Surrogate-model predictions

[estimated r2SCAN+rVV10] Nb5Si3(101)/Fe3Al2Si4(010): work of separation = 3.65 J/m²
[estimated r2SCAN+rVV10] Fd-3m Ge(110) on P21/m Bi2In4S9(001): work of separation = 1.19 J/m²
[estimated r2SCAN+rVV10] SrMg2Sb2(0001)/LiAlSi(110): work of separation = 0.9 J/m²
[estimated r2SCAN+rVV10] Zr5Te6(10-11)/VTc(110): work of separation = 2.15 J/m²
[estimated r2SCAN+rVV10] MgAu(100)/GeSe(100) (remark: this method failed a lab check: work of separation): work of separation = 1.02 J/m²
[estimated r2SCAN+rVV10] P-3m1 ZrTe2(0001) on P6/mmm LaCu2(10-11): work of separation = 1.19 J/m²
[estimated r2SCAN+rVV10] K(110)/Ni(100): work of separation = 1.15 J/m²
[estimated r2SCAN+rVV10] P63/mmc Ti(0001) on R-3c RhF3(0001) (remark: this method failed a lab check: work of separation): work of separation = 6.35 J/m²
[estimated r2SCAN+rVV10] SrSb2O6(11-20)/Ge(111): work of separation = 1.67 J/m²
[estimated r2SCAN+rVV10] Sr2TiO4(001)/Si(111): work of separation = 1.57 J/m²
[estimated r2SCAN+rVV10] I41md NbAs(103) on R-3m Sr2NBr(0001) (remark: this method failed a lab check: work of separation): work of separation = 0.39 J/m²
[estimated r2SCAN+rVV10] Ti2AlN(0001)/Pr2O2Te(101) (remark: this method failed a lab check: work of separation): work of separation = 1.63 J/m²